Estimated by a model fitted to DFT

At the ML-predicted HSE06 level, cadmium at a zinc site next to a nitrogen atom at an interstitial site in wurtzite ZnO shows a pair binding energy at total charge +2 of 0.24 eV.
At the ML-HSE06 level, the nearest-neighbour pair of the Si_La substitutional defect and the Sc_La substitutional defect in hexagonal La2O3 shows a binding energy with pair and constituents neutral of 0.16 eV.
At the estimated HSE06 level, the O_i defect next to a single In atom replacing Ga in hexagonal GaN shows a binding energy (positive if they attract) (Fermi level at the valence band's top) of -0.1 eV.
At the ML-predicted HSE06 level, Ti on Si's site next to Ti on Si's site in 4H-SiC (space group P63mc) shows a binding energy (positive if they attract) (Fermi level at mid-gap) of 0.11 eV.